Surrogate-model predictions for real and hypothetical materials:

Crystal & Symmetry & Case & Theory & Result \\
\hline
La$_2$WO$_5$(O$_2$) & Pnma, #62 & (101) facet & ML-r2SCAN meta-GGA & ionization potential 6.1 eV \\
CaMg(O$_2$)$_2$ & P2$_1$/c, #14 & (100) facet & ML-r2SCAN meta-GGA & surface formation energy 0.7 J/m² \\